Wherever a method is named below, the value is a machine-learned estimate of what it would give, not a calculation or measurement. Some random noise has been added.

Going by ML-hybrid DFT (HSE06), the binding energy (positive if they attract) (between neutral defects) for a nearest-neighbor Ca_Ge–Zr_Ge pair in germanium should be 2.3 eV.
According to ML-hybrid DFT (HSE06), the association energy for neutral pair from neutral constituents (positive means attraction) for Pt on Ge's site next to interstitial vanadium in diamond-cubic Ge (Fd-3m) equals about 1.97 eV.
Based on ML-hybrid DFT (HSE06), the binding energy of the complex (> 0 is attractive) for neutral defects for Be on Ge's site next to interstitial Ta in diamond-cubic Ge (Fd-3m) is estimated at 1.7 eV.
Using ML-hybrid DFT (HSE06), we find that the Eb for neutral pair from neutral constituents (> 0 is attractive) for Pd on Si's site next to interstitial O in diamond cubic Si (Fd-3m) is 0.30 eV.
For F on Ge's site next to Ta on Si's site in zinc-blende SiGe (F-43m, an ordered alloy), ML-hybrid DFT (HSE06) gives the binding energy of the complex (positive = bound) for neutral pair from neutral constituents as 2.5 eV.
Checked the ML-hybrid DFT (HSE06) interstitial trapping energy (energy before capture minus energy after, neutral charge states throughout) for an interstitial Nb atom trapped by a complex of one vacancy and two C on adjoining lattice sites in α-Ge and got 5.4 eV.
Our ML-hybrid DFT (HSE06) estimate of the binding energy of the complex (neutral defects, > 0 is attractive) for the Sr_Ge–Bᵢ complex in zincblende Si₀.₅Ge₀.₅ (long-range-ordered alloy) is 3.36 eV.
As for the P_Si–Wᵢ center in zinc-blende Si₀.₅Ge₀.₅ (ordered alloy structure), the binding energy for neutral defects (positive if bound) with ML-hybrid DFT (HSE06) comes out at about 0.6 eV.
ML-hybrid DFT (HSE06) | a single InMgV defect in Ge | total binding energy (fully separated minus clustered, neutral charge states throughout) | about 2.6 eV
For a system consisting of a complex of Al at a substitutional site and Cu at a substitutional site in diamond-cubic germanium, the ML-hybrid DFT (HSE06) binding energy (positive if they attract) (between neutral defects) is 0.4 eV.
